Neural-network predictions for real and hypothetical materials (not simulated directly)

formula & space group & method & electron effective mass [electron masses] \\
\hline
Sr$_{2}$CaP$_{2}$ & Ibam & ML-r2SCAN+rVV10 & 0.49 \\
SrH$_{4}$As$_{2}$O$_{8}$ & P$\bar{1}$ & ML-DFT (r2SCAN) & 0.53 \\
C12H10Cl2Cu2N2 & P21/c & ML-r2SCAN+rVV10 & 5.1 \\
K$_{3}$BaSb$_{5}$O$_{15}$ & P2$_{1}$2$_{1}$2 & ML-DFT (r2SCAN) & 0.39 \\
CuAs$_{2}$O$_{6}$ & C2/c & ML-DFT (r2SCAN) & 6.2 \\
Pb$_{4}$SnS$_{5}$ & R$\bar{3}$m & ML-DFT (r2SCAN) & 0.186 \\
Zn$_{2}$Mn$_{9}$O$_{13}$ & P$\bar{1}$ & ML-r2SCAN+U & 2.01 \\
CsTl$_{2}$GaF$_{6}$ & R$\bar{3}$m & ML-DFT (r2SCAN) & 0.68 \\
BiBrCl2 & Cm & ML-r2SCAN+rVV10 & 0.72 \\
C$_{3}$H$_{5}$N$_{7}$O$_{2}$ & Pc & ML-r2SCAN+rVV10 & 10.0 \\
garnet-type Ca$_{3}$Ga$_{2}$Ge$_{3}$O$_{12}$ & - & ML-DFT (r2SCAN) & 0.37 \\
Sr(PF6)2 & P-4m2 & ML-r2SCAN+rVV10 & 0.70 \\
K$_{2}$NiSe$_{2}$ & Immm & ML-r2SCAN+rVV10 & 0.78 \\
In$_{3}$CrF$_{6}$ & Fm$\bar{3}$m & ML-r2SCAN+U & 0.52 \\
FeTh$_{2}$Te$_{5}$ & C2/c & ML-DFT (r2SCAN) & 3.6 \\
RbNaSeO4 & P63 & ML-DFT (r2SCAN) & 0.58 \\
(NH$_{4}$)$_{2}$ReCl$_{6}$ & Fm$\bar{3}$m & ML-r2SCAN+rVV10 & 2.17 \\
CsAgUSe3 & Cmcm & ML-r2SCAN+rVV10 & 4.2 \\
Cu$_{2}$Ag$_{8}$Cl$_{7}$O$_{7}$F$_{13}$ & Pna2$_{1}$ & ML-DFT (r2SCAN) & 9.8 \\
La$_{4}$TiTl$_{2}$Cl$_{14}$ & P$\bar{4}$3m & ML-r2SCAN+rVV10 & 15.7 \\
ScTiV$_{2}$O$_{6}$ & R3 & ML-r2SCAN+U & 9.5 \\
K3ScF6 & P-3c1 & ML-DFT (r2SCAN) & 0.66 \\
BaSn$_{3}$O$_{4}$ & P$\bar{3}$ & ML-r2SCAN+U & 0.65 \\
MgHF$_{3}$ & P2$_{1}$/m & ML-r2SCAN+rVV10 & 0.58 \\